## AgGa₅Te₈ (No. 5)
ML-r2SCAN+rVV10 results
compression modulus: 35.6 GPa

## In₂Mg₂O₅ (No. 164)
ML-r²SCAN results
compression modulus: 100 GPa

## ordered AuIn₀.₅Ga₀.₅ (No. 11)
ML-r2SCAN+rVV10 results
compression modulus: 93 GPa

## Pd₂₉Tl₇ (No. 25)
ML-r²SCAN results
compression modulus: 156 GPa

## InS₆Tm₃ (No. 135)
ML-r²SCAN results
compression modulus: 78 GPa

## BOs2VN2 (Amm2)
ML-r²SCAN results
compression modulus: 367 GPa

## Cu₃La₄S₁₂Y₂ (No. 5)
ML-r²SCAN results
compression modulus: 70 GPa

## RhW₅ (No. 12)
ML-r²SCAN results
compression modulus: 316 GPa

## B₄Co₃Mo (No. 59)
ML-r²SCAN results
compression modulus: 313 GPa

## FMgS₂Sb (No. 29)
ML-r2SCAN+rVV10 results
compression modulus: 42.2 GPa

## B₄GaN₆Y (No. 26)
ML-r²SCAN results
compression modulus: 205 GPa

## GaRu₅Ta₄ (No. 123)
ML-r²SCAN results
compression modulus: 256 GPa

## BH₂PSe₆Zn (No. 7)
ML-r2SCAN+U results
compression modulus: 15.8 GPa

## Fe2RhGdO6 (Pnma)
ML-r2SCAN+U results
compression modulus: 208 GPa

## NpCoAu7O14 (P21/c)
ML-r²SCAN results
compression modulus: 95 GPa

## LaWO4Br (Cc)
ML-r²SCAN results
compression modulus: 62 GPa

## MnZnFePb3 (Cmmm)
ML-r²SCAN results
compression modulus: 51.0 GPa

## Y5NiAg4 (P4/mmm)
ML-r²SCAN results
compression modulus: 74 GPa

## Mg₄O₅V (No. 194)
ML-r²SCAN results
compression modulus: 173 GPa

## Mn₂Te₃ (No. 11)
ML-r²SCAN results
compression modulus: 33.5 GPa

## Ru7AlAs2 (I4/mmm)
ML-r²SCAN results
compression modulus: 238 GPa

## orthorhombic perovskite CrO₃Sc
ML-r2SCAN+rVV10 results
compression modulus: 223 GPa

## Ba2V2P4RhAu (R-3m)
ML-r²SCAN results
compression modulus: 79 GPa

## Cr₃O₄ (No. 148)
ML-r2SCAN+U results
compression modulus: 192 GPa